Surrogate-model predictions

crystal; system; method; association energy for Ga_C(-1) + Si_C(0) → Ga_C–Si_C(-1) [eV]
4H-SiC; single Si atom replacing C and Ga substituting for C on neighbouring sites; surrogate HSE06; -0.15